Approximate values: calculated results with some random noise added.

Evaluating the migration barrier for 3D percolation for Cu migration by the interstitial mechanism in ZnSe (F-43m, zinc-blende, charge +1) with approximate r²SCAN gives about 0.31 eV.
Based on approximate r²SCAN, the migration barrier for 3D percolation for Au<sub>i</sub> diffusion in 3C-silicon carbide (singly positive) is estimated at 2.14 eV.
The approximate HSE06 number for the E<sub>mig</sub> along [0 0 1] of Ag migration by the interstitial mechanism in GeO2 (P3121, α-quartz, charge +1) is 0.13 eV.
The migration barrier for 3D percolation obtained with approximate r²SCAN for He<sub>i</sub> diffusion in bcc tungsten is about 0.2 eV.
For Pd migration by the interstitial mechanism in MoS2 (P63/mmc, bulk 2H, charge 0), the migration energy in the (0 0 1) plane expected from approximate HSE06 is about 0.71 eV.
In this work, the migration energy in the (0 0 1) plane for In migration by the interstitial mechanism in SiC (P63mc, 4H, charge +1) at the approximate HSE06 level is 2.89 eV.
In approximate r²SCAN, the E<sub>mig</sub> along [0 0 1] associated with S<sub>i</sub> diffusion in zircon-type hafnium silicate (doubly positive) is about 1.46 eV.
Going by approximate r²SCAN, the migration barrier for 3D percolation for P<sub>i</sub> diffusion in rhombohedral yttrium oxyfluoride (singly negative) should be about 1.24 eV.
Using approximate r²SCAN, we find that the E<sub>mig</sub> along [0 1 0] for H migration by the interstitial mechanism in InGaAs2 (P-4m2, ordered zinc-blende, charge +1) is about 0.31 eV.
When Al migration by the vacancy mechanism in La2O3 (P-3m1, hexagonal, on La's site, paired with a vacancy of La, charge -3) (remark: The lowest form's or the saddle's largest moves, in the smaller cell and then in HSE06, add up to over 0.8 Å, so HSE06's value is less sure) is treated with approximate HSE06, the migration energy in the (0 0 1) plane is about 1.2 eV.
When Al-vacancy-assisted migration of Al-site Zn in zinc-blende aluminum arsenide (net charge -4) (remark: The guest and the vacancy have formal charges of one sign, so they may repel, and be kept together only by the definition) is treated with approximate HSE06, the migration barrier for 3D percolation is 1.28 eV.
Approximate HSE06 migration energy in the (0 0 1) plane for Na<sub>i</sub> diffusion in 4H-silicon carbide (singly positive): about 2.64 eV.
Approximate r²SCAN | Fe<sub>i</sub> diffusion in bulk 2H-tungsten diselenide (net charge 0, unpaired electrons: 2) | migration energy in the (0 0 1) plane | about 0.70 eV
Note on Hf migration by the interstitial mechanism in SnO (P4/nmm, tetragonal, charge +2) (remark: r2SCAN's barrier changed by +0.37 eV from the smaller supercell to the larger, so it may not be converged in the cell's size; In r2SCAN a form with the displaced host atom further from the guest, or the host further rearranged, lies up to 0.5 eV below the lowest compact form): migration energy in the (0 0 1) plane with approximate r²SCAN is 2.29 eV.
Method: approximate HSE06; property: migration barrier for 3D percolation; structure: K<sub>i</sub> diffusion in bixbyite indium oxide (singly positive); value: about 1.60 eV.
